| Compound | Space group | Functional | Remark | Predicted electronic band gap [eV] |
|---|---|---|---|---|
| monoclinic Mn9Cu6O20 | No. 12 | ML-hybrid DFT (HSE06) | - | 0.46 |
| tetragonal La2Ni2Tl | No. 139 | ML-hybrid DFT (HSE06) | - | 0.00 |
| rhombohedral Bi4Fe3AlO16 | No. 166 | ML-DD-r2SCANH with spin-orbit coupling | - | 1.23 |
| Ca9Be6P4N6 | C2 | ML-hybrid DFT (HSE06) | - | 1.93 |
| tetragonal In2TeO4 | No. 87 | ML-hybrid DFT (HSE06) | - | 2.01 |
| monoclinic sodium silicide (NaSi) | No. 15 | ML-hybrid DFT (HSE06) | - | 1.57 |
| orthorhombic AlAg3Cl8 | No. 43 | ML-hybrid DFT (HSE06) | - | 0.08 |
| monoclinic neodymium disilicate (Nd2Si2O7) | No. 12 | ML-PBE0 | 4f levels left out | 6.91 |
| monoclinic RhInVCo3O6 | No. 5 | ML-HSEsol | - | 1.89 |
| tetragonal PaK2F6 | No. 136 | ML-hybrid DFT (HSE06) | - | 3.04 |
| monoclinic Bi2Sn6NbF3 | No. 7 | ML-hybrid DFT (HSE06) | - | 0.09 |
| monoclinic C10H8I2N2O2Mg | No. 15 | ML-hybrid DFT (HSE06) | - | 3.20 |
| monoclinic Sc2TeSeS | No. 12 | ML-hybrid DFT (HSE06) | - | 1.25 |
| orthorhombic PdCuMnSe3 | No. 19 | ML-hybrid DFT (HSE06) | - | 0.00 |
| monoclinic CaTl2Cl4 | No. 11 | ML-hybrid DFT (HSE06) | - | 4.55 |
| Ca8Bi7SbO24(O2)4 | P1 | ML-G0W0 with spin-orbit coupling | - | 2.79 |
| trigonal GaEuSeO6 | No. 149 | ML-hybrid DFT (HSE06) | - | 2.98 |
| rhombohedral In5Tl6AuCs8 | No. 148 | ML-hybrid DFT (HSE06) | - | 0.80 |
| orthorhombic PaNa3S4 | No. 65 | ML-hybrid DFT (HSE06) | - | 2.72 |
| monoclinic YSrF5 | No. 11 | ML-hybrid DFT (HSE06) | - | 9.65 |
| CsAsSeS2 | Immm | ML-hybrid DFT (HSE06) | - | 2.04 |
| monoclinic U2O3(OH)4·5H2O | No. 5 | ML-hybrid DFT (HSE06) | - | 4.38 |
| rhombohedral HfLaSbO6 | No. 160 | ML-hybrid DFT (HSE06) | - | 5.17 |
| tetragonal ordered Ba0.5Ca0.5Si2O5 | No. 130 | ML-hybrid DFT (HSE06) | - | 6.32 |